Formula  Symmetry  System  Method  γ_surf [J/m^2]
Sr2SnO6 (strontium tin oxide)  Fm-3m  (331)-oriented surface  ML-DFT-r2SCAN  0.61
Sr2LaO4 (strontium lanthanum oxide)  P2_1/c  (012)-oriented surface  ML-DFT-r2SCAN  0.76
beryllium chloride(01-11)  P3_121  -  ML-r2SCAN+U  0.22
Rh-In-Sn compound Rh4In3Sn  P4/mmm  (001)-oriented surface  ML-DFT-r2SCAN  1.37
TiNbV2O9I(211)  P4/n  -  ML-r2SCAN+rVV10  0.53
Ca2BaAs2 (calcium barium arsenide)  Cm  (20-1)-oriented surface  ML-DFT-r2SCAN  0.58
Th5Ir6  P63/mcm  (20-23) surface  ML-DFT-r2SCAN  1.42
Y6ZnSe3S2(11-3)  C2/m  -  ML-r2SCAN+rVV10  0.88
FeScSe3  P-6m2  (11-20) surface  ML-r2SCAN+rVV10  0.55
Ga2C5O3  P3m1  (0001) surface  ML-DFT-r2SCAN  0.03
Sc2O2(SeO3)  P21/c  (11-1) surface  ML-DFT-r2SCAN  0.69
Sr3Sc2P4 (strontium scandium phosphide)  C2/c  (021)-oriented surface  ML-DFT-r2SCAN  0.77
CuRu2N6 (copper ruthenium nitride)  P4_2/mnm  (100)-oriented surface  ML-DFT-r2SCAN  0.79
GeSb4Se7(0001)  P-3m1  -  ML-DFT-r2SCAN  0.08
Y4Te5S  C2/m  (60-1) surface  ML-r2SCAN+rVV10  0.49
Ba3TiO5 (barium titanium oxide)  P4/ncc  (100)-oriented surface  ML-DFT-r2SCAN  0.72
Fe-Pt compound Fe3Pt4  I4/mmm  (110)-oriented surface  ML-DFT-r2SCAN  1.87
barium gallate(001)  P2_1/m  -  ML-DFT-r2SCAN  0.77
Zr-Ti-Pt compound ZrTiPt6  P6_3/mmc  (20-21)-oriented surface  ML-DFT-r2SCAN  2.17
Sc-Ni-Zn compound ScNi5Zn7  C2  (26-1)-oriented surface  ML-DFT-r2SCAN  1.60
Al13WO14 (aluminum tungsten oxide)  Pmmm  (001)-oriented surface  ML-DFT-r2SCAN  1.07
Fe2Au5As3 (iron gold arsenide)  P1  (1-10)-oriented surface  ML-DFT-r2SCAN  0.59
RbAs3O4Cl2(015)  Amm2  -  ML-r2SCAN+rVV10  0.32
In4CuO7  C2/m  (101) surface  ML-DFT-r2SCAN  0.92